Machine-learning estimates, not calculations

Q: What does estimated r²SCAN+rVV10 give for Pm-3m VRh3(100) on Pm-3m BaSnO3(100) (remark: this method failed a lab check: work of separation)?
A: The work of separation is 2.81 J/m2.